Values estimated by a neural network for materials that may not exist.

When the B vacancy (V_B) in NaBSe3 (P21/c, No. 14) is calculated with ML-DFT-HSE06 (remark: further charges may be stable), the (0/−) CTL above the VBM is 0.76 eV.

When Ca on the Au site (Ca_Au) in CaSr4Au2O8 (I4/mmm, No. 139) is calculated with ML-r²SCAN with HSE06 band edges (remark: further charges may be stable), the (0/−) CTL above the VBM is 1.05 eV.

We ran ML-DD-RSH-CAM on O on Se's site in Y2Se3 (Fddd) (remark: further charges may be stable) and found that its (0/−) CTL above the VBM is 2.75 eV.

When the Sb vacancy (V_Sb) in ScSb7Te12 (C2/m, No. 12) is calculated with ML-r²SCAN+rVV10 with HSE06 band edges (remark: further charges may be stable), the (0/−) CTL above the VBM is 0.00 eV.